Surrogate-model predictions for possibly hypothetical materials (not calculations):

When a ScAu/GaP (001) Schottky junction is calculated with ML-r²SCAN, the specific interface energy γ_i is -0.08 J m-2.
We ran ML-r²SCAN on YH2 on BP(001) and found that its specific interface energy γ_i is 0.32 J m-2.